Task: estimate the ML-HSE06 result for the (131) F1 In1 Mo1 O4 surface [C2/m] (from the bulk band edges).
Answer: ionization energy 9.83 eV

Q: What does ML-r2SCAN+rVV10 give for Br3 H9 N8 Tl1 [P21]?
A: The predicted band gap is 0.97 eV.

Q: What does ML-r²SCAN give for the (01-18) Ge2 Re3 Ta1 surface [R-3m]?
A: The work function is 4.54 eV.

Task: estimate the ML-r2SCAN on a learned potential's paths result for V_O migration in zinc metasilicate [R3c] (ion charge: -2, path: the easiest).
Answer: migration barrier 1.14 eV

Q: What does ML-r2SCAN+rVV10 give for the interchange of one Se atom and one W atom in tungsten diselenide [R3m] (charge: 0)?
A: The energy to exchange two nearby atoms is 8.52 eV.

Q: What does ML-HSE06 give for the (10-11) Al2 P2 S1 Si4 Zn1 surface [R3m] (from the bulk band edges)?
A: The ionization energy is 5.37 eV.

Q: What does ML-r²SCAN give for a dilute Pd solute in Rh [Im-3m]?
A: The heat of solution from its element is 0.29 eV.

Q: What does ML-r²SCAN give for a film of TaIr on 3C-SiC(001)?
A: The interface energy is 1.68 J/m².

Q: What does ML-r²SCAN give for Mg1 O4 Rh1 Sc1 [Imma] (300 K)?
A: The isotopically pure lattice thermal conductivity is 34 W/(m K).

Q: What does an ML model of a dielectric-dependent hybrid + spin-orbit coupling give for the β-Al0.25In0.5Ga1.25O3–β-AlGa0.75In0.25O3 heterointerface, pseudomorphic on β-Al1.5In0.5O3(001) (remark: this method failed a lab check)?
A: The electron barrier from the first layer into the second is 0.73 eV.

Q: What does ML-HSE06 give for S on N's site in InN [P63mc] (remark: further charges may be stable)?
A: The transition level above valence band (+1/0) is 0.64 eV.

Task: estimate the ML-r2SCAN+rVV10 with HSE06 band edges result for the orthorhombic Nb2B3(010)/tetragonal PbTiO3(210) contact (remark: this method failed a lab check).
Answer: electron barrier 0.45 eV